Surrogate-model predictions for materials that may not exist (not calculations).

Q: What does ML-HSE06 with spin–orbit coupling give for Zn0.1875Mg0.8125Se/AlAs0.5625Sb0.4375 on GaAs(110) (remark: this method failed a lab check)?
A: The valence band offset (first layer relative to the second layer) is -1.96 eV.

Q: What does ML-HSE06 with spin–orbit coupling give for the HgxZn1−xTe (x = 0.5625)/Zn0.3125Mg0.6875Se0.4375Te0.5625 heterojunction (substrate: GaSb(001)) (remark: this method failed a lab check)?
A: The valence band offset (first layer relative to the second layer) is 1.07 eV.

Task: estimate the ML-HSE06 with spin–orbit coupling result for the ZnxCd1−xSe (x = 0.1875)/aluminum arsenide heterojunction (substrate: InP(001)) (remark: this method failed a lab check).
Answer: valence band offset (first layer relative to the second layer) -0.47 eV

Q: What does ML-HSE06 with spin–orbit coupling give for the CdS1−xSex (x = 0.375)/In0.125Al0.8125Ga0.0625As0.6875Sb0.3125 heterojunction (substrate: AlAs0.375Sb0.625(110)) (remark: this method failed a lab check)?
A: The valence band offset (first layer relative to the second layer) is -1.23 eV.